Estimates, from a fitted model

Table. ML-estimated formation enthalpy [eV per atom].
Ga<sub>0.91</sub>Sn<sub>0.09</sub>Pd, -0.63
F<sub>5</sub>Sb, -2.26
Ca<sub>3</sub>W<sub>2</sub>S<sub>3</sub>O<sub>18</sub>, -2.27
Co<sub>2</sub>C<sub>7</sub>S<sub>2</sub>O<sub>7</sub>, -0.67
Sr<sub>2</sub>H<sub>3</sub>F, -1.49
Au<sub>3</sub>B<sub>2</sub>, 0.19
tetragonal ErIO (P4/nmm), -2.99
hexagonal NbAl<sub>1.39</sub>Cu<sub>0.61</sub> (P6<sub>3</sub>/mmc), -0.44
La<sub>2</sub>As, -1.15
Si<sub>4</sub>H<sub>13</sub>NO<sub>5</sub>, -0.97
Lu<sub>2</sub>Ag<sub>3</sub>, -0.29
Rb<sub>15</sub>YbAs<sub>2</sub>S<sub>14</sub>, -1.28
Ca2Eu2Ge3Zn2, -0.68
BaTe<sub>6</sub>O<sub>13</sub>, -1.39
Mn<sub>0.25</sub>Sb<sub>0.75</sub>O<sub>2</sub>, -1.70
Mn<sub>2</sub>Si, -0.33
Ba5Ga3, -0.37
CaTeSe<sub>4</sub>, -0.71
PbBr<sub>4</sub> (lead tetrabromide), -0.56
Ni<sub>5</sub>Hg<sub>6</sub>, 0.00
SrCdSi<sub>2</sub>O<sub>6</sub>, -2.92
HfIr, -0.98
HoCd, -0.40
F<sub>6</sub>I<sub>6</sub>, -0.87
I4/mmm H2Br, -0.23
Be12Nb, -0.16
Cs<sub>4</sub>Na<sub>2</sub>Sm<sub>2</sub>TeCl<sub>16</sub>, -2.08
Ba<sub>3</sub>CuIrO<sub>6</sub>, -2.12
MgH<sub>8</sub>SeO<sub>8</sub>, -1.26
Ho2Ti, -0.05
K3PbAu3F14, -1.91
AgSb<sub>6</sub>, 0.02